# A fitted model's guesses for possibly hypothetical materials (not simulated directly)

We ran ML-r2SCAN+rVV10 on SiO₂-Y₂O₃-B₂O₃ glass (molar ratio 64.9:20.3:14.9) (remark: a learned potential made the glass) and found that its ΔEf is -3.16 eV per atom.
When Ta₂O₅-SiO₂-HfO₂-La₂O₃ glass (molar ratio 45.1:25.6:24.1:5.3) is calculated with ML-r2SCAN+rVV10 (remark: a learned potential made the glass), the ΔEf is -3.17 eV per atom.
When Al₂O₃-ZrO₂-TiO₂ glass (molar ratio 48.1:43:8.9) is calculated with ML-r2SCAN+rVV10 (remark: a learned potential made the glass), the ΔEf is -3.36 eV per atom.
When HfO₂-La₂O₃-BaO-SiO₂ glass (molar ratio 57.3:22:11:9.8) is calculated with ML-r2SCAN+rVV10 (remark: a learned potential made the glass), the ΔEf is -3.67 eV per atom.
When Al₀.₉La₀.₁O₁.₀₂N₀.₃₂ glass is calculated with ML-r2SCAN+rVV10 (remark: a learned potential made the glass), the ΔEf is -2.79 eV per atom.
When glassy Co₄₆Fe₃₆Ta₁₀Zr₈ is calculated with ML-r2SCAN meta-GGA (remark: a learned potential made the glass), the ΔEf is 0.03 eV per atom.
When In₀.₅₂Si₀.₃₅B₀.₁₃O₀.₈₇N₀.₅₃ glass is calculated with ML-r2SCAN+rVV10 (remark: a learned potential made the glass), the ΔEf is -1.67 eV per atom.
When Se₇₂Ge₂₁Si₇ glass is calculated with ML-r2SCAN+rVV10 (remark: a learned potential made the glass), the ΔEf is -0.20 eV per atom.
We ran ML-r2SCAN+rVV10 on Ti₅₅As₂₅Se₂₀ glass (remark: a learned potential made the glass) and found that its ΔEf is -0.89 eV per atom.
We ran ML-r2SCAN+rVV10 on amorphous Hf62Sc23La15 oxide (remark: a learned potential made the glass) and found that its ΔEf is -3.77 eV per atom.
When amorphous Nb71Ta15La14 oxide is calculated with ML-r2SCAN+rVV10 (remark: a learned potential made the glass), the ΔEf is -3.02 eV per atom.
When Si₀.₅₇Al₀.₄₃O₀.₆₁N₀.₇₈ glass is calculated with ML-r2SCAN+rVV10 (remark: a learned potential made the glass), the ΔEf is -1.95 eV per atom.